Machine-learning estimates for real and hypothetical materials (not first-principles results)

crystal; method; remark; n-SBH [eV]
1L-α-In₂Se₃ (tetrahedral In down) in contact with Ru(0001); ML-r2SCAN+rVV10 with HSE06 band edges; this method failed a lab check; 0.1
monolayer WSSe (Se side down) on Al(100); ML-r2SCAN+rVV10 with HSE06 band edges; this method failed a lab check; 1.1
monolayer α-In2Se3 (tetrahedral In down) on W(100); ML-r2SCAN+rVV10 with HSE06 band edges; this method failed a lab check; 0.4
1L-arsenene in contact with Pb(111); ML-r2SCAN+rVV10 with HSE06 band edges; this method failed a lab check; 0.6